Calculated results with some random noise added

crystal  space group  case  method  remark  result
β-Ga2O3  C2/m  one N atom in place of a host O atom paired with a single Be atom replacing Ga at nearest-neighbour distance  approximate HSE06  -  defect-pair binding energy for Be_Ga(-1) + N_O(-1) → Be_Ga–N_O(-2) -1.5 eV
silicon  -  As_Si-N_Si pair  approximate HSE06  -  stabilization energy of the pair in As_Si(+1) + N_Si(-1) → As_Si–N_Si(0) 1.76 eV
wurtzite GaN  P63mc  complex of an interstitial F atom and an interstitial F atom at nearest-neighbour separation  approximate HSE06  -  location of ε(-1/-2) above the valence band edge 2.17 eV
HfZrO4  Pc  first-neighbour pair formed by a single N atom replacing O and Y occupying one Zr site, an ordered alloy  approximate HSE06  the host may rearrange around N_O–Y_Zr(+6); N_O–Y_Zr(+6) may not be converged; the host may rearrange around N_O–Y_Zr(+4); N_O–Y_Zr(+4) may not be converged  energy of the +6/+4 transition above the valence band top 0.55 eV
2H-MoS2  P63/mmc  Ti_Mo-V_Mo pair  approximate HSE06  -  neutral-state association energy 0.91 eV
zinc-blende ZnTe  -  P-on-Te substitution immediately neighbouring one N atom in place of a host Te atom  approximate HSE06  -  complex binding energy for total charge -2 -0.35 eV
alpha-quartz SiO2  -  C_O-F_O complex  approximate HSE06  the host may rearrange around C_O–F_O(+3); C_O–F_O(+3) may not be converged  binding energy of the pair in charge state +3 -1.28 eV
α-Al2O3  -  C_O-Y_Al pair  approximate HSE06  C_O–Y_Al(-2) has rearranged away from the named sites  equilibrium binding energy at the conduction band's bottom 0.39 eV
monoclinic HfO2  -  nitrogen atom occupying an oxygen site paired with strontium in place of one hafnium atom  approximate HSE06  N_O–Sr_Hf(0) has rearranged away from the named sites; the host may rearrange around N_O–Sr_Hf(0)  transition level above valence band (0/-1) 2.2 eV
wurtzite AlN  P63mc  Be_Al-Ca_Al pair  approximate HSE06  the host may rearrange around Be_Al–Ca_Al(+2)  binding energy of the +2 complex 0.93 eV
MgO  Fm-3m  Zn_Mg + V_Mg complex carrying total charge -2, rock-salt  approximate r2SCAN  1 of the search's elastic bands or relaxations gave no result, which could hide a lower path  migration barrier (in all three dimensions) 1.74 eV
hexagonal La2O3  -  substitutional Hf on the La site and the Al-on-La substitution side by side  approximate HSE06  -  +1/-1 level relative to the VBM 5 eV